Calculated results with some random noise added

## monoclinic HfO2, defect pair of C at the O position and Ca at the Hf position (CO–CaHf)
approximate HSE results
remark: the host may rearrange around C_O–Ca_Hf(+1)
transition level above valence band (+2/+1): 2.77 eV